| Compound | Space group | System | Method | Remark | Result |
|---|---|---|---|---|---|
| Cs2LiCeF6 | Fm-3m | - | ML-HSE06 | - | electronic part of the relative permittivity (εel) 2.27 |
| tetragonal SrFe₂S₄(120) slab | #87 | from the bulk band edges | ML-HSE06 | - | IP 6.58 eV |
| triclinic NaScV₂C₇ | #2 | - | ML-r²SCAN | - | bulk resistivity at room temperature 60 μΩ-cm |
| interface of PbHfO₃ with Ca₀.₅Pb₀.₅Hf₀.₂₅Ge₀.₇₅O₃ grown on LSAT(001) | - | - | an ML model of a dielectric-dependent hybrid + spin-orbit coupling | this method failed a lab check | Ev(first layer) - Ev(second layer) -0.07 eV |